Approximate values from a learned model for possibly hypothetical materials:

ML-DFT (r2SCAN) run on Mn5Ir (P-62m) finished: bare plasma frequency ωpl = 3.20 eV
an ML model of the study of a defect (r²SCAN, against HSE06's band edges, with one trapped carrier's self-interaction removed) run on KGaPdC4S4N4 (P-1), K vacancy (remark: further charges may be stable) finished: defect formation energy at mid-gap under the most favorable growth conditions = 0.96 eV